{"compound": "OSc6Se2Sn9(11-1)", "space_group": "Cm", "method": "ML-RPBE", "hydrogen adsorption energy calculated with the RPBE functional [eV]": -0.12}
{"compound": "Ge3LiPd4(110)", "space_group": "Im-3m", "method": "an ML model of the study of adsorption in HSE06+D4 (starting from r2SCAN's structures)", "H adsorption energy (HSE06+D4) [eV]": -0.29}
{"compound": "O7OsSb2(11-1)", "space_group": "P21/c", "method": "ML-RPBE", "carbon adsorption energy calculated with the RPBE functional [eV]": 3.18}
{"compound": "Nb4S8Ti(0001)", "space_group": "P63/mmc", "method": "ML-r²SCAN", "r2SCAN-calculated adsorption energy E_ads for OH [eV]": -2.11}
{"compound": "BNV2(112)", "space_group": "Cmcm", "method": "ML-RPBE", "hydrogen adsorption energy calculated with the RPBE functional [eV]": -0.46}
{"compound": "Pu5Rh3(101)", "space_group": "I4/mcm", "method": "ML-r²SCAN", "r2SCAN-calculated adsorption energy E_ads for OOH [eV]": 1.67}
{"compound": "Al2Ir2Sr(001)", "space_group": "P4/nmm", "method": "ML-RPBE", "sulfur adsorption energy calculated with the RPBE functional [eV]": -2.00}
{"compound": "ThSn2", "space_group": "Pnma", "system": "(210) surface", "method": "ML-RPBE", "hydrogen adsorption energy calculated with the RPBE functional [eV]": -0.14}